A fitted model's guesses for possibly hypothetical materials (not simulated directly).

[ML-r²SCAN] InAlAs₂ (110) with an IrSn₂ overlayer: interface energy = 0.86 J/m²
[ML-r²SCAN] K2USb2H4O11 (space group P-1): electronic permittivity = 2.92
[ML-r2SCAN+rVV10] Zn₂CdBe₂Se₅ (space group No. 44) (remark: without LO-TO splitting): top optical phonon = 529 cm⁻¹
[ML-r²SCAN] CaInSiN3 (space group Cc): shear modulus = 68 GPa
[ML-r2SCAN+U] CoCd₂SO₆ (space group No. 15) (remark: without LO-TO splitting): top optical phonon = 917 cm⁻¹
[ML-r²SCAN] InSiAsSe5 (space group R3): electronic permittivity by r2SCAN = 7.49
[ML-r2SCAN+rVV10] P-4m2 InGaSb2(100) [zincblende (110)] on P21/m HfS3(001) (remark: this method failed a lab check): work of separation = 0.22 J/m²
[ML-r2SCAN+U] Sn₂CoNiO₆ (space group No. 148): shear modulus = 71 GPa